Formula & Method & Remark & Unrelaxed work of separation [J m-2] \\
\hline
Al₂O₃ covered by Ru₃Sn & ML-r2SCAN & a learned potential made the glass & 0.60 \\